Estimates for ideal, clean interfaces

compound & functional & remark & ideal work of separation (W_sep) [J m-2] \\
\hline
orthorhombic RuSb2(010) covered by monoclinic CuAl(11-2) & surrogate r2SCAN+rVV10 & this method failed a lab check: work of separation & 1.64 \\
orthorhombic CoGe2(111) covered by cubic Cu(110) & surrogate r2SCAN+rVV10 & - & 2.8 \\
tetragonal Gd2BiO2(103) covered by orthorhombic CoB(110) & surrogate r2SCAN+rVV10 & - & 2.09 \\
cubic KF(100) covered by orthorhombic CsS(101) & surrogate r2SCAN+rVV10 & - & 0.19 \\
tetragonal CdSnP2(100) covered by cubic ThTe(100) & surrogate r2SCAN+rVV10 & this method failed a lab check: work of separation & 2.79 \\
tetragonal La2O2Te(102) covered by rhombohedral Bi(0001) & surrogate r2SCAN+rVV10 & this method failed a lab check: work of separation & 0.35 \\
cubic YAg(100) covered by tetragonal Nb5Se4(100) & surrogate r2SCAN+rVV10 & - & 1.65 \\
cubic TmTl(111) covered by tetragonal TiAl3(001) & surrogate r2SCAN+rVV10 & - & 2.27 \\
orthorhombic RuAl2(001) covered by orthorhombic ScAlN2(010) [wurtzite (10-10)] & surrogate r2SCAN+rVV10 & - & 2.23 \\
hexagonal VB2(10-12) covered by rhombohedral Ni3Se2(10-11) & surrogate r2SCAN+rVV10 & - & 2.72 \\
cubic Li(100) covered by cubic LiGa(110) & surrogate r2SCAN+rVV10 & - & 1.21 \\
Pmmn RuB2(110) on P-3m1 SrZn2As2(10-11) & surrogate r2SCAN+rVV10 & this method failed a lab check: work of separation & 1.29 \\
tetragonal NbPd3(101) covered by tetragonal NbAs(001) & surrogate r2SCAN+rVV10 & - & 4.76 \\
cubic Co2MnGe(110) covered by cubic NiAl(110) & surrogate r2SCAN+rVV10 & - & 4.17 \\
orthorhombic TlI(111) covered by TiSi2(001) [Cmcm] & surrogate r2SCAN+rVV10 & this method failed a lab check: work of separation & 0.52 \\
P63/mmc Ru(10-10) on R-3m RbLuS2(0001) & surrogate r2SCAN+rVV10 & this method failed a lab check: work of separation & 0.55 \\
P4/mbm YB4(100) on Fm-3m Ir2P(111) & surrogate r2SCAN+rVV10 & - & 3.36 \\
hexagonal Cd(0001) covered by rhombohedral Ti5Al2C3(0001) & surrogate r2SCAN+rVV10 & - & 3.05 \\
Pm-3m TbMg(100) on P63/mcm Zr5Si3(10-10) & surrogate r2SCAN+rVV10 & - & 2.8 \\
tetragonal MgGeP2(001) covered by orthorhombic CaSnO3(010) & surrogate r2SCAN+rVV10 & - & 2.27 \\
cubic HgF2(110) covered by orthorhombic FeSe2(101) & surrogate r2SCAN+rVV10 & - & 1.14 \\
trigonal BeF2(10-11) covered by cubic LaSn3(110) & surrogate r2SCAN+rVV10 & this method failed a lab check: work of separation & 1.02 \\
Pm-3m SrZrO3(110) on P-43m Cu3TaTe4(100) & surrogate r2SCAN+rVV10 & - & 0.63 \\
orthorhombic Sr2Si(001) covered by cubic Ni(111) & surrogate r2SCAN+rVV10 & this method failed a lab check: work of separation & 2.17 \\